A machine-learned model estimated all of the following values to approximate the stated functional; they are not calculations or measurements. Some random noise has been added.

The bulk-to-interface transfer energy (dopant energy at the best interface site minus that in the semiconductor) that estimated r²SCAN assigns to an interface between amorphous SiO<sub>2</sub> and Si(100) containing In on the Si sublattice (remark: an idealized interface; a learned potential made the glass) is -0.4 eV.
Here the best-site segregation energy for an interstitial Li atom at the buried interface of Na-covered Si(110) (remark: an idealized interface) is given by estimated r²SCAN as -0.5 eV.
[estimated r²SCAN] The energy of segregation (dopant at the optimal interface site minus dopant in the semiconductor) for a single Ga atom replacing Si sitting between the Er film and the Si(100) surface (remark: an idealized interface) is -0.8 eV.
The estimated r²SCAN data give the energy of segregation (dopant at the optimal interface site minus dopant in the semiconductor) for interstitial Zn in the interfacial region of Pd<sub>2</sub>Ge/Si(111) (remark: an idealized interface) as about -2.3 eV.
In the estimated r²SCAN description of one Fe atom in an interstitial position at the interface that Ge(100) forms with Sb (remark: an idealized interface), the best-site segregation energy is -1.55 eV.
Entry for the W_i defect at the interface of NiSb (NiAs type) on Si(100) (remark: an idealized interface): estimated r²SCAN segregation energy (final minus initial energy as the dopant leaves the semiconductor interior for the best interface site) = about -2.68 eV.
With estimated r²SCAN, the bulk-to-interface transfer energy (dopant energy at the best interface site minus that in the semiconductor) for interstitial Sc at the interface of Cu on Si(111) (remark: an idealized interface) is -0.69 eV.
Note on Sn on a host lattice site sitting between the V<sub>5</sub>Si<sub>3</sub> film and the SiGe(110) surface (remark: an idealized interface): dopant segregation energy (positive if the dopant prefers the semiconductor interior to every interface site) with estimated r²SCAN is -0.4 eV.
The entry for Se at a site normally held by Si at the SiGe(110) face beneath a layer of Sn (remark: an idealized interface) records the estimated r²SCAN best-site segregation energy (interface minus semiconductor interior) as -2.37 eV.
With the estimated r²SCAN functional, the segregation energy (final minus initial energy as the dopant leaves the semiconductor interior for the best interface site) for one Mo atom in an interstitial position at the junction of amorphous Sc<sub>0.6</sub>La<sub>0.4</sub>O<sub>1.5</sub> and Si(100) (remark: an idealized interface; a learned potential made the glass) works out to 0.34 eV.
When C at a site normally held by Si in the interfacial region of ZrGe<sub>2</sub>/SiGe(100) (remark: an idealized interface) is treated with estimated r²SCAN, the interface segregation energy (lowest-energy interface site minus semiconductor bulk site) is 0.7 eV.
